Sc<sub>2</sub>Pt<sub>6</sub>Co (space group C2/m, monoclinic) | ML-DFT (r2SCAN) | Drude plasma energy ħΩ_p: 3.3 eV
Li2SrSiS4 (space group I-42m) | ML-DFT (r2SCAN) | high-frequency dielectric constant ε<sub>∞</sub> (r2SCAN): 4.4